A fitted model's guesses for materials that may not exist (not first-principles results):

crystal	space group	case	theory	remark	result
SrNbO3(101) on top of ferroelectric orthorhombic HfO2(100)	-	-	ML-r2SCAN+rVV10 with HSE06 band edges	this method failed a lab check	electron barrier 1.3 eV
Th2MgB3	P-3m1, trigonal	-	ML-r²SCAN	-	shear modulus 55 GPa
LiF(100)/Mo2C(101) interface	-	-	ML-r2SCAN+rVV10	this method failed a lab check	work of separation 0.9 J/m²
Mg2SnGeP4	I-4	P vacancy, in the growth that favours it most	ML-r2SCAN with HSE06 band edges	further charges may be stable	formation energy with Fermi level in mid gap 2.1 eV
La6In21Cu3Si3Ni5	Pm	(010) surface	ML-r²SCAN	-	work function 3.9 eV
Zr	P63/mmc	dilute Nb solute	ML-r²SCAN	-	heat of solution from its element 0.7 eV
ZrNb2B4	Immm	(011) surface	ML-r²SCAN	-	work function 3.7 eV
CaMg(SbO4)F	C2/c, monoclinic	substitutional Fe on the Sb site	ML-r2SCAN with HSE06 band edges	further charges may be stable	transition level above valence band (0/-1) 2.6 eV
LaInP2S6	P6_422, hexagonal	-	ML-r²SCAN	-	static permittivity 12
Lu4CdFeS8	Fd-3m	-	ML-r²SCAN	-	hole mass 5 m_e
Pt5CuZn6	P2/m	Cu and Pt on each other's sites, charge: 0	ML-r²SCAN	-	energy to exchange two nearby atoms 0.0 eV
HgS	I23, cubic	migration of the S vacancy, ion charge: -2, path: the easiest	ML-r2SCAN on a learned potential's paths	-	migration barrier 0.7 eV